formula & space group & functional & remark & estimated electronic band gap [eV] \\
\hline
LiDy2CuO2Te2 & P-4m2 & ML-DFT (r2SCAN) & 4f levels left out & 2.08 \\